ML estimates for known or invented materials:

crystal	symmetry	theory	result
Ca-Hf-Ir compound CaHfIr$_{2}$	Fm$\bar{3}$m, cubic	ML-DFT (r2SCAN)	Debye temperature 277 K
Ba-Au-Rh compound Ba$_{3}$Au$_{2}$Rh$_{2}$	Immm, orthorhombic	ML-DFT (r2SCAN)	predicted band gap with spin-orbit coupling 0.00 eV
Mg-Cu-Pt compound MgCu$_{6}$Pt$_{6}$	Immm, orthorhombic	ML-DFT (r2SCAN)	daylight through a 10 nm film 24.1 %
O$_{4}$PoTi	F$\bar{4}$3m, cubic	ML-r2SCAN shifted to the HSE06 gap	Abbe number 19.1